Surrogate-model predictions

When As on Hf's site next to Ta on Hf's site in monoclinic HfO2 is calculated with ML-HSE06, the pair binding energy (As_Hf(-3) + Ta_Hf(-1) → As_Hf–Ta_Hf(-4)) is -0.11 eV.
We ran ML-HSE06 on the nearest-neighbour pair of the Cl_i defect and Ga on the Ti sublattice in anatase TiO2 (remark: shallow levels aren't counted) and found that its ε(-1/-2) − E_V is 3.4 eV.
When the Li_Be-V_O pair in wurtzite BeO (space group P63mc) is calculated with ML-predicted HSE06 (remark: shallow levels aren't counted), the thermodynamic -1/-3 level above the valence band is 9.02 eV.
When a single O vacancy next to an interstitial Fe atom in corundum (Al2O3) is calculated with ML-HSE06 (remark: shallow levels aren't counted), the +4/+3 charge-state transition energy above the VBM is 2.12 eV.
When Sr occupying one In site and substitutional La on the In site side by side in zinc-blende InP (space group F-43m) is calculated with ML-HSE06, the binding energy for all-neutral constituents is 0.05 eV.
When Sc on the Ga sublattice immediately neighbouring the Mn-on-In substitution in CuAu-I ordered InGaAs2 (space group P-4m2) (an ordered alloy) is calculated with ML-HSE06, the binding energy (positive if they attract) (between neutral defects) is 0.06 eV.
We ran surrogate HSE06 on Zr(i) in charge state 0 in GaAs (space group F-43m) (zinc-blende) and found that its activation energy for migration is 1.78 eV.
When one Sn atom in place of a host In atom paired with interstitial Cr at nearest-neighbour distance in bixbyite In2O3 (space group Ia-3) is calculated with estimated HSE06, the fixed-charge binding energy (q = +1) is 0.07 eV.
We ran surrogate r2SCAN on interstitial Mn diffusion in LiTaO3 (space group R3c) (rhombohedral, charge +3) and found that its kinetic barrier to long-range diffusion is 1.56 eV.
We ran ML-HSE06 on the Lu-on-Hf substitution as a nearest neighbour of the V_O defect in HfZrO4 (space group Pc) (an ordered alloy) (remark: shallow levels aren't counted) and found that its +1/0 thermodynamic level (from VBM) is 3.93 eV.
When a complex of magnesium on the aluminum site and phosphorus on the lanthanum site in rhombohedral LaAlO3 is calculated with surrogate HSE06, the binding energy for Mg_Al(+1) + P_La(+2) → Mg_Al–P_La(+3) is 0.82 eV.
When C on O's site next to interstitial Cl in monoclinic ZrO2 is calculated with estimated HSE06 (remark: shallow levels aren't counted), the E(+6/+5) − E_VBM is 1.77 eV.